Every entry in this file is a machine-learned estimate of what the listed functional would return, not a calculated or measured result. Some random noise has been added.

Our ML-predicted r2SCAN estimate of the segregation energy for substitutional Be on the Si site at the interface between amorphous Ta0.7La0.3O2.2 and Si(001) (remark: an idealized interface; a learned potential made the glass) is -1.3 eV.
The ML-predicted r2SCAN segregation energy per dopant atom for Ga substituting for Si located at the Si(111)/PdGe boundary (remark: an idealized interface) is about -0.86 eV.
The ML-predicted r2SCAN value of the best-site segregation energy for the Nb interstitial located at the Si(111)/ScPt3 boundary (remark: an idealized interface) is -2.2 eV.
In this work, the pair binding energy (energy of the isolated neutral defects minus that of the neutral pair) for Hf occupying one Ge site and an extra Pd atom between lattice sites on neighbouring sites in SiGe, ordered as zinc blende (the real alloy is random) at the ML-predicted HSE06 level is 2.0 eV.
For the binding energy (cost of moving the two defects far apart, all species neutral) for SiGe, ordered as zinc blende (the real alloy is random) with vanadium substituting for Si sitting right next to the Y_Ge substitutional defect, the ML-predicted HSE06 value is 3.4 eV.
In the ML-predicted r2SCAN description of In on the Si sublattice at the interface that Si(111) forms with Er5Si3 (Mn5Si3 type) (remark: an idealized interface), the segregation energy (negative when the best interface site is more stable than a site inside the semiconductor) is -2.0 eV.
ML-predicted HSE06 predicts the pairing energy (isolated neutral defects minus neutral pair, positive if bound) for Ti on the Ga sublattice adjacent to interstitial S in In0.5Ga0.5As, with In and Ga in alternate (001) planes (the real alloy is mostly random) to be 1.10 eV.
ML-predicted r2SCAN+rVV10 | a layer of Ag(111) on a substrate of rutile-type OsO2(101) with B at an areal density of 10.2 nm^-2 sandwiched between them (remark: this method has passed no lab check, and failed one on pairs that react) | work of separation (relaxed separated slabs minus the joined interface, per unit area, with the impurity on its preferred side) | 1.03 J/m2
